Output of a DFT surrogate for materials that may not exist (not first-principles results)

Pd (110)/monolayer GaTe
functional: ML-r2SCAN+rVV10
rigid work of separation: 1.57 J m-2

Mo (110)/monolayer GaS
functional: ML-r2SCAN+rVV10
rigid work of separation: 1.44 J m-2

Pd (100)/monolayer PdSe$_{2}$
functional: ML-r2SCAN+rVV10
rigid work of separation: 1.92 J m-2

Ca$_{2}$N/monolayer SnS
functional: ML-r2SCAN+rVV10
rigid work of separation: 2.32 J m-2

Cd (0001)/monolayer MoSSe (Se side down)
functional: ML-r2SCAN+rVV10
rigid work of separation: 0.46 J m-2

Al (100)/monolayer BiOBr
functional: ML-r2SCAN+rVV10
rigid work of separation: 0.26 J m-2

Cu$_{3}$Au (111)/monolayer GeSe
functional: ML-r2SCAN+rVV10
rigid work of separation: 1.06 J m-2

Ag (110)/monolayer h-BN
functional: ML-r2SCAN+rVV10
rigid work of separation: 0.39 J m-2

monolayer GaTe on Cu3Au(111)
functional: ML-r2SCAN+rVV10
rigid work of separation: 0.73 J m-2

Td-WTe$_{2}$/monolayer MoSSe (S side down)
functional: ML-r2SCAN+rVV10
rigid work of separation: 0.28 J m-2

monolayer MoSi2N4 on NbN(100)
functional: ML-r2SCAN+rVV10
rigid work of separation: 0.66 J m-2

TiS$_{2}$/monolayer GeSe
functional: ML-r2SCAN+rVV10
rigid work of separation: 0.38 J m-2

monolayer WSSe (S side down) on Ti2CCl2
functional: ML-r2SCAN+rVV10
rigid work of separation: 0.29 J m-2

TiC (100)/monolayer SnS
functional: ML-r2SCAN+rVV10
rigid work of separation: 0.70 J m-2

PdBi$_{2}$/monolayer antimonene
functional: ML-r2SCAN+rVV10
rigid work of separation: 0.35 J m-2

monolayer antimonene on VTe2
functional: ML-r2SCAN+rVV10
rigid work of separation: 0.24 J m-2

IrO$_{2}$ (110)/monolayer ZrS$_{2}$
functional: ML-r2SCAN+rVV10
rigid work of separation: 0.37 J m-2

Pt (110)/monolayer phosphorene
functional: ML-r2SCAN+rVV10
rigid work of separation: 3.75 J m-2

monolayer BiOBr on RuAl(110)
functional: ML-r2SCAN+rVV10
rigid work of separation: 0.51 J m-2

WSi$_{2}$ (110)/monolayer PdSe$_{2}$
functional: ML-r2SCAN+rVV10
rigid work of separation: 2.38 J m-2

NiSi$_{2}$ (111)/monolayer BiOI
functional: ML-r2SCAN+rVV10
rigid work of separation: 0.28 J m-2

monolayer GaTe on ZrN(100)
functional: ML-r2SCAN+rVV10
rigid work of separation: 1.00 J m-2

TiN (110)/monolayer InSe
functional: ML-r2SCAN+rVV10
rigid work of separation: 2.42 J m-2

Ir (111)/monolayer InSe
functional: ML-r2SCAN+rVV10
rigid work of separation: 0.91 J m-2

monolayer PbI2 on Fe(110)
functional: ML-r2SCAN+rVV10
rigid work of separation: 1.32 J m-2

Fe (110)/monolayer SnSe
functional: ML-r2SCAN+rVV10
rigid work of separation: 3.10 J m-2

monolayer Bi2Se3 on Tl(0001)
functional: ML-r2SCAN+rVV10
rigid work of separation: 0.52 J m-2

W (111)/monolayer ZrSe$_{2}$
functional: ML-r2SCAN+rVV10
rigid work of separation: 1.98 J m-2

TiN (110)/monolayer GeS
functional: ML-r2SCAN+rVV10
rigid work of separation: 3.38 J m-2

TaC (100)/monolayer BiOI
functional: ML-r2SCAN+rVV10
rigid work of separation: 0.48 J m-2

Cu (111)/monolayer α-In$_{2}$Se$_{3}$ (octahedral In down)
functional: ML-r2SCAN+rVV10
rigid work of separation: 1.25 J m-2

Cu (100)/monolayer WSSe (Se side down)
functional: ML-r2SCAN+rVV10
rigid work of separation: 0.83 J m-2